compound, space group, theory, predicted band gap [eV]
monoclinic In₄Tl₂Li₆Se₃S₉, "C2, no. 5", ML-r²SCAN+rVV10, 1.76
tetragonal Sc₃Sb₆Mo₆C₇, "I4/mmm, no. 139", ML-r2SCAN, 0.00
monoclinic La₂SiO₄CN₂, "P2₁/c, no. 14", ML-r2SCAN, 4.18
monoclinic Nb₂Cs₄O₇, "C2/m, no. 12", ML-r2SCAN, 4.58
Mg3PbCl8, R-3m, ML-r²SCAN+U+rVV10, 4.23
orthorhombic Rh₃Pt₁₃Ni₁₃Zn₃, "C222, no. 21", ML-r2SCAN, 0.00
tetragonal InSbO₄ (indium antimonate), "I4₁/a, no. 88", ML-r2SCAN, 1.51
VPd2Pt2, Cmcm, ML-r2SCAN, 0.00
triclinic CuMn₃Cr₂P₆O₂₄, "P1, no. 1", ML-r²SCAN+U, 0.43
tetragonal Ni₂OAl, "I4/mmm, no. 139", ML-r2SCAN, 0.00
monoclinic MoGdRbO₅, "C2/m, no. 12", ML-r2SCAN, 3.23
orthorhombic Ga₃Y₂P₄, "Cmce, no. 64", ML-r2SCAN, 0.00